## amorphous Si36C49N15 (at.%, mass density 2.588 g cm⁻³)
ML-r2SCAN+rVV10 results
remark: a learned potential made the glass
elastic modulus (E): 228 GPa